Surrogate-model predictions

Calculations on the Hᵢ–Naᵢ center in rutile TiO₂ with ML-predicted HSE06 yield a binding energy (positive = bound) for Hᵢ[0] + Naᵢ[+1] → (Hᵢ-Naᵢ)[+1] of -0.03 eV. Calculations on the Sb_{Hf}–Ta_{Hf} center in ordered Hf₀.₅Zr₀.₅O₂ (Pc) (an ordered alloy) with ML-estimated HSE06 yield a binding energy (positive = bound) for Sb_{Hf}[-1] + Ta_{Hf}[-3] → (Sb_{Hf}-Ta_{Hf})[-4] of -0.1 eV. With surrogate HSE06, we obtain for P on S's site next to Sb on Mo's site in 2H-MoS2 (P63/mmc) a binding energy (positive = bound) for neutral pair from neutral constituents of 0.15 eV. With ML-HSE06, we obtain for the Li_{Zn}–Te_{S} center in cubic ZnS a binding energy (positive = bound) for Li_{Zn}[-1] + Te_{S}[+1] → (Li_{Zn}-Te_{S})[0] of 0.83 eV. Calculations on Zn on B's site next to interstitial Li in BN (F-43m) with ML-HSE06 yield a binding energy (positive = bound) for Zn_{B}[-1] + Liᵢ[+1] → (Zn_{B}-Liᵢ)[0] of 1.29 eV. With surrogate HSE06, we obtain for Ta on Al's site next to Zr on Al's site in wurtzite AlN (P63mc) a binding energy (positive = bound) for Ta_{Al}[+1] + Zr_{Al}[+1] → (Ta_{Al}-Zr_{Al})[+2] of -0.17 eV. Calculations on the Ca_{Zn}–F_{O} center in Ga1 In1 O4 Zn1 (P2/m) (an ordered alloy) with ML-HSE06 yield a binding energy (positive = bound) for neutral pair from neutral constituents of 0.18 eV. With surrogate HSE06, we obtain for the Hᵢ–Mnᵢ center in Si a binding energy (positive = bound) for neutral pair from neutral constituents of 2.22 eV.